# Neural-network predictions for real and hypothetical materials (not first-principles results)

In2ZrBr4F2 [C2/m, No. 12] by ML-HSE06 hybrid DFT -> predicted E_gap 3.1 eV
PrDySi2S7 [C2, No. 5], S self-interstitial (S_i) by ML-HSE06 hybrid DFT (remark: further charges may be stable; 4f levels left out) -> ε(0/+) − Ev 0.8 eV
a-HfO2 with a crystalline Mo3NbN4 metal gate by ML-r2SCAN meta-GGA (remark: a learned potential made the glass) -> ideal work of separation with unrelaxed surfaces 2.2 J m⁻²
In3Sn3Sb2AsO18 [P2_1/c, No. 14] by ML-r2SCAN meta-GGA -> εs 13